Rough figures, taken from calculations and perturbed at random.

The short answer is that the approximate HSE06 pairing energy for neutral defects (energy released on pairing) for Be_Ga–V_Ga in CuAu-I ordered In0.5Ga0.5As (P-4m2, ordered alloy) (remark: Be_Ga–v_Ga(0) can rearrange into a lower defect; the host may rearrange around Be_Ga–v_Ga(0); Be_Ga–v_Ga can rearrange into a lower defect; v_Ga can rearrange into a lower defect) is about -0.05 eV.
In the approximate HSE06 description of F_i–H_i in monoclinic hafnium dioxide (P21/c) (remark: F_i–H_i can rearrange into a lower defect; the host may rearrange around F_i(0); F_i can rearrange into a lower defect), the pairing energy for F_i⁰ + H_i⁺¹ ⇌ (F_i–H_i)⁺¹ (energy released on pairing) is about 0.24 eV.
In the case of Pm-3m NbIr3(111) on Pnma SnSe(100) (remark: this method failed a lab check: work of separation), the interfacial work of separation from approximate r2SCAN+rVV10 is 1.65 J/m2.
For Mg_Ga or Mg_In at the In0.25Ga0.75N/GaN(0001) interface (2.85×10¹⁴ cm⁻²), approximate r2SCAN gives the energy to transfer the dopant from the GaN interior to the interface as -0.07 eV.
Turning to C_O–H_i in baddeleyite-type hafnium dioxide, the approximate HSE06 E(−3/−1) - E_VBM amounts to about 4.9 eV.
For reference, the approximate HSE06 pairing energy for neutral defects (energy released on pairing) for a vacancy of O next to a vacancy of O in monoclinic HfO2 (P21/c) is about 0.05 eV.
The approximate r2SCAN+rVV10 with HSE06 band edges value of the Schottky barrier height for electrons for the Ag(001)–Nb2O5(110) interface is 0.90 eV.
For ScPd3(110) on Li2Te(111) (remark: this method failed a lab check: a barrier's change between two metals on one substrate), approximate r2SCAN+rVV10 with HSE06 band edges gives the Schottky barrier height for electrons as 1.78 eV.
Applied to In0.3125Al0.3125Ga0.375As0.3125P0.6875/Zn0.6875Mg0.3125S0.1875Se0.8125 on Ge(110), approximate HSE06 + spin-orbit coupling gives the valence band offset (first layer relative to the second layer) as about 1.0 eV.
